Properties predicted by machine learning for known or invented materials (not first-principles results).

* triclinic ordered CaZr0.25Ti0.75SiO5 (space group P-1): ML-r2SCAN hole mass 4.7 mₑ
* tetragonal Sr4SnTe5 (space group I4/mmm): ML-r2SCAN+rVV10 hole mass 0.180 mₑ
* monoclinic Sr3NpMn2CrO9 (space group C2/c): ML-r2SCAN+U hole mass 4.4 mₑ
* Al3CrMo9Rh6O42 (space group P-62c): ML-r2SCAN+U hole mass 11.6 mₑ